Compound, Space group, Functional, Single-crystal elastic constant C12 [GPa]
Mo₇Sr₂O₁₈, "P1̄, no. 2", ML-DFT-r2SCAN, 73
Rh₂Pd₂Sb, "P6₃/mmc, no. 194", ML-DFT-r2SCAN, 175
C₁₈H₁₇Cl₂NO₅, "P1, no. 1", ML-r2SCAN+rVV10, 9
Fe₃CrRbPO₈, "P1, no. 1", ML-r2SCAN+U, 52